| formula | symmetry | functional | remark | result |
|---|---|---|---|---|
| H19C17Br9N14 | Cmcm | ML-r2SCAN, averaged at 300 K, over all directions | - | mean hole mass 6 mₑ |
| K9In2GePt24 | R3m | ML-DFT-r2SCAN | - | estimated band gap 0.0 eV |
| Pd(111) in contact with Ti-terminated Ti₂SnC(0001) | - | ML-r2SCAN+rVV10 | this method failed a lab check | work of separation 5.6 J/m² |
| β-Al0.5Ga1.5O3/β-Al1.25Ga0.75O3 on β-Al0.5In0.5GaO3(−201) | - | an ML model of a dielectric-dependent hybrid + spin-orbit coupling | this method failed a lab check | hole barrier from the first layer into the second 0.3 eV |